formula; space group; method; ΔEf [eV/atom]
Ti₃TaAl₂N₂; P3m1; ML-DFT (r2SCAN); -1.18
RhSF; P4₂/mmc; ML-r2SCAN+U; -1.04
NaHf26Bi13; I4/mmm; ML-r2SCAN+rVV10; -0.24
ordered In₀.₅Al₀.₅F₃; Pbcn; ML-r2SCAN+U; -3.36
B2 RhBe; -; ML-DFT (r2SCAN); -0.65
Li₂Ca₂Sn₂Te₅; P-3m1; ML-r2SCAN+rVV10; -1.09
CaSb₃; I-4; ML-HSE06+D3; -0.46
Fe₁₁Cu₂Ag₃O₁₆; P2/c; ML-r2SCAN+U; -1.30